Neural-network predictions for possibly hypothetical materials (not calculations).

Q: What does ML-r2SCAN+rVV10 give for a-Bi0.76Pb0.24O1.38 (remark: a learned potential made the glass)?
A: The density is 8.24 g/cm³.

Q: What does ML-r2SCAN+U give for CoAlWO6 in No. 215 (remark: without LO-TO splitting)?
A: The top optical phonon is 888 cm-1.

Task: estimate the ML-HSE06+SOC result for the InP/In0.1875Al0.8125As0.6875Sb0.3125 heterojunction on In0.5625Ga0.4375Sb(001) (remark: this method failed a lab check).
Answer: hole barrier from the first layer into the second -0.23 eV

Task: estimate the ML-r2SCAN+U+rVV10 result for C4H6MgO6 in No. 14.
Answer: hole mass 6.3 m_e

Q: What does ML-DFT (r2SCAN) give for PtBe4Sn in No. 166?
A: The phonon-limited resistivity at 300 K is 18.6 μΩ cm.

Q: What does ML-DFT (r2SCAN) give for a-Ti0.21Co0.16B0.63 (remark: a learned potential made the glass)?
A: The density is 5.60 g/cm³.

Task: estimate the ML-DFT (r2SCAN) result for Pt with Zr in solid solution (550 K).
Answer: free energy of segregation to grain boundaries -0.20 eV

Q: What does ML-r2SCAN+rVV10 give for P6/mmm YSi2(10-11) on P21/m V2O5(001) (remark: this method failed a lab check)?
A: The work of separation is 1.98 J/m².